{"formula": "TiZr5Te3", "sg": "P63/mcm, #193", "xc": "ML-r2SCAN", "ρ(300 K) [micro-ohm cm]": 87}
{"formula": "TbAuGe", "sg": "P63mc", "xc": "ML-r2SCAN, quasi-harmonic to first order", "average linear CTE at 300 K (r2SCAN) [ppm/°C]": 12.7}
{"formula": "Zn0.0625Mg0.9375S0.6875Se0.3125/In0.125Al0.875As0.3125P0.6875 heterojunction grown on GaAs(001)", "xc": "ML-HSE06 with spin–orbit coupling", "remark": "this method failed a lab check", "CBO (In0.125Al0.875As0.3125P0.6875 relative to Zn0.0625Mg0.9375S0.6875Se0.3125) [eV]": -0.36}
{"formula": "BeNbZr2B5", "sg": "P3m1, #156", "xc": "ML-PBEsol", "ρ(300 K) [micro-ohm cm]": 8.2}
{"formula": "AuIn2 (111)/MoS2 monolayer junction", "xc": "ML-r2SCAN+rVV10", "energy per unit area to separate the interface into unrelaxed slabs [J m-2]": 0.47}
{"formula": "Sr13V2Co2Sb4N8", "sg": "P21", "xc": "ML-r2SCAN", "average electron effective mass [mₑ]": 3.1}
{"formula": "ZnCd3Te2S2", "sg": "P21", "case": "S on Cd's site", "xc": "ML-HSE06", "remark": "further charges may be stable", "acceptor ionization energy (0/-) [eV]": 1.19}
{"formula": "SnMgRb2S4", "sg": "Pmn21, #31", "xc": "ML-r2SCAN+rVV10", "formation energy from the elements [eV per atom]": -1.24}
{"formula": "PtBi2Hf2Pu4Se6", "sg": "P1, #1", "xc": "ML-r2SCAN+rVV10", "predicted band gap Eg [eV]": 0.00}
{"formula": "Be solute in Cu at 850 K", "xc": "ML-r2SCAN", "intergranular segregation free energy [eV]": -0.40}
{"formula": "Na4BeGaSi4O12Cl", "sg": "I-4", "case": "at 300 K", "xc": "ML-r2SCAN", "kL (no isotope scattering) [W m⁻¹ K⁻¹]": 3.3}
{"formula": "melt-quenched amorphous Ge41Se40Te19", "xc": "ML-r2SCAN with HSE06's shift", "remark": "a learned potential made the glass; this method failed a lab check", "predicted E_Tauc [eV]": 0.83}
{"formula": "AgMg (110)/BaF2 (111) interface", "xc": "ML-r2SCAN+rVV10 with HSE06 band edges", "electron Schottky barrier [eV]": 2.24}
{"formula": "Sc8ZnP3IrRh3", "sg": "P63/mmc, #194", "xc": "ML-r2SCAN", "shear elastic modulus [GPa]": 47.4}
{"formula": "melt-quenched amorphous Ta2O5-SiO2-TiO2 (molar ratio 66.7:26.7:6.7)", "xc": "ML-r2SCAN", "remark": "a learned potential made the glass", "static dielectric constant": 15.4}
{"formula": "CoN2F2", "sg": "P-3m1, #164", "xc": "ML-HSE06", "predicted band gap Eg [eV]": 5.18}